Q: What does ML-r²SCAN+rVV10 give for GaKS$_{2}$ (P-1, #2)?
A: The electron effective mass m* is 0.41 mₑ.

Q: What does ML-r²SCAN+rVV10 give for Sr$_{18}$H$_{28}$N$_{2}$Se$_{9}$ (C2, #5)?
A: The electron effective mass m* is 1.12 mₑ.

Task: estimate the ML-r²SCAN+rVV10 result for Sr3CaH4Br4 (P4mm).
Answer: electron effective mass m* 0.60 mₑ

Q: What does ML-r2SCAN give for ZrLi$_{2}$TeO$_{6}$ (P-1, #2)?
A: The electron effective mass m* is 0.79 mₑ.

Q: What does ML-r²SCAN+U give for OsLuSr$_{2}$O$_{6}$ (R-3, #148)?
A: The electron effective mass m* is 0.86 mₑ.

Q: What does ML-r²SCAN+rVV10 give for Mn$_{2}$Mg$_{4}$Te$_{3}$S$_{3}$ (F-43m, #216)?
A: The electron effective mass m* is 1.60 mₑ.

Q: What does ML-r2SCAN give for Mg$_{3}$LaP$_{3}$ (P6$_{3}$/mmc, #194)?
A: The electron effective mass m* is 0.53 mₑ.

Task: estimate the ML-r2SCAN result for Mo$_{7}$Hf$_{7}$CaBa$_{7}$O$_{44}$ (P-1, #2).
Answer: electron effective mass m* 8.1 mₑ

Q: What does ML-r2SCAN give for CaPdF4 (I4/mcm)?
A: The electron effective mass m* is 2.69 mₑ.

Task: estimate the ML-r²SCAN+U result for SrV3O7 (P-1).
Answer: electron effective mass m* 7.6 mₑ

Q: What does ML-r²SCAN+rVV10 give for InCs$_{4}$F$_{7}$ (C2/m, #12)?
A: The electron effective mass m* is 0.58 mₑ.

Q: What does ML-r²SCAN+U give for CuMn2(NO4)2 (P-1)?
A: The electron effective mass m* is 5.8 mₑ.